amorphous Si53Mg47 oxynitride with 39% N; ML-r2SCAN+rVV10 (remark: a learned potential made the glass); density 2.87 g/cm³